Estimated by a model fitted to DFT

ML-estimated HSE06 run on wurtzite ZnO in P63mc, C on O's site next to Fe on Zn's site finished: binding energy (positive if they attract) (C_O(0) + Fe_Zn(+1) → C_O–Fe_Zn(+1)) = 0.84 eV
estimated HSE06 run on monoclinic HfO2 in P21/c, In_Hf-P_Hf pair finished: binding energy (positive if they attract) (In_Hf(-1) + P_Hf(-3) → In_Hf–P_Hf(-4)) = -0.31 eV
surrogate HSE06 run on α-quartz SiO2, substitutional C on the Si sublattice next to Ca replacing a Si atom finished: binding energy associated with C_Si(0) + Ca_Si(-1) → C_Si–Ca_Si(-1) = 1.54 eV
surrogate HSE06 run on hafnon, HfSiO4, nearest-neighbor pair of interstitial nitrogen and carbon replacing a hafnium atom finished: binding energy for C_Hf(0) + N_i(-1) → C_Hf–N_i(-1) = 2.63 eV
surrogate HSE06 run on bulk 2H-WSe2, Na substituting for W next to Re substituting for W finished: pair binding energy for a Fermi level at the valence band's top = 0.46 eV
ML-predicted HSE06 run on 3C-SiC, complex of sulfur substituting for carbon and a Co_i interstitial finished: binding energy with pair and constituents neutral = -0.57 eV
estimated HSE06 run on h-BN in P63/mmc, Be_B substitutional defect next to Ge occupying one B site finished: binding energy of the neutral pair = 3.82 eV
ML-predicted HSE06 run on Hf0.5Zr0.5O2 in hafnia's polar orthorhombic form, with Hf and Zr in alternate (001) planes, one Mg atom in place of a host Hf atom and the Hf monovacancy on neighbouring sites finished: binding energy for E_F pinned at the conduction band's bottom = -0.9 eV
surrogate HSE06 run on wurtzite GaN in P63mc, W at a site normally held by Ga next to a single Ca atom replacing Ga finished: binding energy (positive if they attract) (between neutral defects) = 3.11 eV
ML-HSE06 run on silicon, Zn substituting for Si in the first coordination shell of Fe at an interstitial site finished: binding energy of the pair in charge state 0 = 1.3 eV
surrogate HSE06 run on monoclinic ZrO2 in P21/c, complex of the P_Zr substitutional defect and the H_i defect at nearest-neighbour separation finished: energy gain upon P_Zr(+1) + H_i(-1) → P_Zr–H_i(0) = 2.05 eV
ML-predicted HSE06 run on β-Ga2O3, nearest-neighbor pair of a Cu interstitial and N in place of one O atom finished: complex binding energy for total charge 0 = 0.92 eV